Surrogate-model predictions

ML-r²SCAN+rVV10 run on Ca(111)/GeO₂(110) (rutile structure) (remark: this method failed a lab check: a work of adhesion's change between two substrates) finished: ideal work of separation = 2.68 J/m^2
ML-r²SCAN+rVV10 run on Ga₂AsP(100) [P-4m2] [zincblende (110)]/AlAs(110) [F-43m] finished: ideal work of separation = 1.97 J/m^2
ML-r²SCAN+rVV10 run on TaN(10-10) [P-62m]/LaGa₂(10-11) [P6/mmm] finished: ideal work of separation = 2.75 J/m^2
ML-r²SCAN+rVV10 run on Co₂Si(100) [Pnma]/TaB(010) [Cmcm] finished: ideal work of separation = 6.43 J/m^2
ML-r²SCAN+rVV10 run on Zr₅Si₃(10-10) [P6₃/mcm]/PtSi(101) [Pnma] finished: ideal work of separation = 3.8 J/m^2
ML-r²SCAN+rVV10 run on SrPd₅(10-10) [P6/mmm]/ZrTe₅(010) [Cmcm] finished: ideal work of separation = 1.46 J/m^2
ML-r²SCAN+rVV10 run on Ca(111) [Fm-3m]/IrGe(001) [Pnma] finished: ideal work of separation = 2.62 J/m^2
ML-r²SCAN+rVV10 run on P63/mmc Ru(10-11) on Im-3m Mo(110) finished: ideal work of separation = 6.11 J/m^2
ML-r²SCAN+rVV10 run on MoP(10-11) [P-6m2]/TiSb₂(101) [I4/mcm] finished: ideal work of separation = 2.76 J/m^2
ML-r²SCAN+rVV10 run on Pnma Ni2Si(100) on Fm-3m NbC(100) finished: ideal work of separation = 3.39 J/m^2
ML-r²SCAN+rVV10 run on Bi(0001) on PbF2(111) (fluorite structure) (remark: this method failed a lab check: a work of adhesion's change between two substrates) finished: ideal work of separation = 0.29 J/m^2
ML-r²SCAN+rVV10 run on AlTi₄N₃(0001) [P6₃/mmc]/Ti₃InN(111) [Pm-3m] finished: ideal work of separation = 5 J/m^2